Machine-learning estimates, not calculations

We ran ML-predicted HSE06 on the Li_Si–Li_i pair in c-silicon (remark: shallow levels aren't counted) and found that its (0/-1) level's depth below the conduction band minimum is 0.01 eV.